Surrogate-model predictions for materials that may not exist (not simulated directly)

Crystal & Symmetry & Method & Result \\
\hline
Cd4BeSe5 & I-4, No. 82 & ML-r²SCAN+rVV10 and r²SCAN & largest shear piezoelectric strain coefficient 7.4 pC/N \\
Ge2Pd(SeO3)2Cl2 & P21/c, No. 14 & ML-HSE06 & predicted smallest valence-to-conduction band separation at the same k-point 3.54 eV \\